Estimated by a model fitted to DFT

Compound	Symmetry	Case	Method	Result
SiC	F-43m	vanadium migration by the interstitial mechanism, 3C, charge +3	surrogate r2SCAN	migration barrier 2.67 eV
GaP	-	B_i carrying total charge +3, zinc-blende	surrogate HSE06	migration barrier 1.37 eV
ZnSe	F-43m	interstitial Fe atom, q = 0, zinc-blende	surrogate r2SCAN	activation energy for migration 0.56 eV
Ge	-	interstitial Mn atom carrying total charge +2, diamond-cubic	ML-r2SCAN	diffusion barrier 0.58 eV
MgO	-	diffusing Cu interstitials in charge state +2, rock-salt	ML-predicted r2SCAN	energy barrier for diffusion (excluding formation) 0.78 eV
GeO2	-	Cr on interstitial sites [+1], α-quartz	surrogate r2SCAN	migration energy 0.37 eV
ZrO2	P42/nmc	interstitial Mn diffusion, tetragonal, charge +2	ML-estimated r2SCAN	energy barrier for diffusion (excluding formation) 2.03 eV
CaF2	Fm-3m	-1 state of vacancy-assisted Sc on Ca sites (with V_Ca), fluorite-type	ML-predicted r2SCAN	energy barrier for diffusion (excluding formation) 2.44 eV